At the ML-r²SCAN with HSE06 band edges level, Ru on Ba's site in BaZrN2 in P4/nmm (in the growth that favours it most) (remark: further charges may be stable) shows an energy of defect formation with the Fermi level at the gap centre of 3.21 eV.
At the ML-HSE06 hybrid DFT level, a-Si$_{0.76}$Mg$_{0.24}$O$_{1.58}$N$_{0.12}$ (remark: a learned potential made the glass) shows a predicted band gap including tail states of 4.96 eV.
According to an ML model of a learned potential, amorphous Ge17S68As15 has a mass per unit volume of 2.58 g/cm^3.
At the ML-HSE06+SOC level, In0.25Al0.125Ga0.625As/In0.5Al0.5As on InP(110) (remark: this method failed a lab check) shows a ΔE$_{v}$ (In$_{0.25}$Al$_{0.125}$Ga$_{0.625}$As relative to In$_{0.5}$Al$_{0.5}$As) of 0.28 eV.
According to ML-r2SCAN meta-GGA, triclinic Hg$_{2}$GaTaO$_{6}$ in P1, No. 1 has an optical permittivity ε$_{opt}$ of 5.56.
According to ML-HSE06 hybrid DFT, ScAs3Se6 in C2/m has an optical permittivity ε$_{opt}$ of 13.8.
At the ML-r²SCAN+rVV10 level, the (20-1) surface of ZrS2Cl2 in C2/m shows a surface energy per unit area of 0.16 J/m^2.
According to an ML model of a learned potential, amorphous Se52La40Al8 oxynitride with 37% N has a mass per unit volume of 5.02 g/cm^3.
According to ML-HSE06 hybrid DFT, a-(Y$_{2}$O$_{3}$)$_{0.389}$(SiO$_{2}$)$_{0.611}$ (remark: a learned potential made the glass) has a predicted band gap including tail states of 5.61 eV.
At the ML-r2SCAN meta-GGA level, a crystalline Co gate on HfO$_{2}$ (remark: a learned potential made the glass; this method failed a lab check) shows a Φ$_{m}$,eff of 4.46 eV.
At the ML-r2SCAN meta-GGA level, a (011) slab of orthorhombic MnVCo in Amm2, No. 38 shows a surface energy per unit area of 2.39 J/m^2.
According to ML-r²SCAN+rVV10, a (001) slab of monoclinic BaSb$_{2}$F$_{8}$ in C2/m, No. 12 (from the bulk band edges) has an IP of 6.77 eV.